{"compound": "FrPaPuO6", "space_group": "Imma", "method": "ML-r²SCAN", "energy offset ΔE to the next same-spin valence band [eV]": 0.074}
{"compound": "KAgCoCl₄", "space_group": "I4̄, tetragonal", "method": "ML-r²SCAN+U+rVV10", "energy offset ΔE to the next same-spin valence band [eV]": 0.053}
{"compound": "TlMnF₃", "space_group": "C2/m, monoclinic", "method": "ML-r²SCAN+U+rVV10", "energy offset ΔE to the next same-spin valence band [eV]": 0.043}
{"compound": "C₂H₁₆N₄O₁₈P₂U₂", "space_group": "P1̄, triclinic", "method": "ML-r²SCAN+rVV10", "energy offset ΔE to the next same-spin valence band [eV]": 0.011}